Estimates, from a fitted model

Columns: ML-estimated fundamental gap [eV]; ML-estimated highest zone-centre phonon frequency [cm-1]; ML-estimated enthalpy of formation [eV/atom]; ML-estimated modulus of compression [gigapascals]
Rb2SnBr4.62I1.38: 2.13, 208, -1.32, 11.8
Hg3Cs2Br8: 3.08, 235, -1.06, 13.4
Rb3AsSe4: 2.05, 288, -0.96, 15.4
SnZr0.8Ti0.2Se3: 0.86, 277, -1.03, 31.6
Mo0.4S2W0.6: 2.03, 461, -0.94, 54
Pt2Co2Ca3K3F21: 3.18, 592, -2.78, 48.9
Gd0.8Fe2Si0.2BiO6: 2.12, 756, -2.11, 143
Al2Tl2SO3: 3.05, 826, -2.03, 54
Cu0.96In0.04SnSI: 1.56, 303, -0.41, 32.7
Zn2BaN2: 1.42, 507, -0.46, 90
H2Mn0.12Ti5.88O13 (C2/m): 3.09, 1631, -2.92, 139
ErTbS3: 2.26, 334, -2.33, 82
Cu3VS3.68Ir0.32: 1.28, 459, -0.59, 52
NaAgTe: 1.21, 159, -0.60, 32.5
KGe2P2.85N0.15: 1.44, 562, -0.29, 38.2
SmCrTeO2: 1.05, 558, -2.45, 90
Ca0.95Cd0.05S: 4.37, 261, -2.39, 63
Ni2Rb3AsO6: 3.18, 848, -1.63, 47.8
Na4Ba2S13: 2.73, 462, -1.03, 24.5
LiClO2F2: 7.05, 988, -1.04, 14.8
SnS0.2Te0.8: 0.32, 121, -0.34, 38.5
CaCu2GeS4: 2.48, 403, -0.91, 68
Rb5P5Se12: 2.15, 484, -0.70, 13.3
Bi2Ca3Se6 (R-3m): 0.95, 197, -1.31, 47.8
Cu3NbS3.7Se0.3: 2.51, 434, -0.70, 44.1
InLi5O4: 4.83, 616, -2.05, 86
CaZr0.7Ti0.3Se3 (Pnma): 0.82, 294, -1.72, 58
RbGeTaO5 (P-1): 4.15, 984, -2.53, 79
Sn0.5W0.5S2: 1.29, 438, -0.54, 38.3
Nd2SrO4: 4.87, 562, -3.53, 108
In2BaSe2S2: 2.78, 330, -1.25, 32.1
ZnHg3S2I4: 2.25, 362, -0.46, 20.5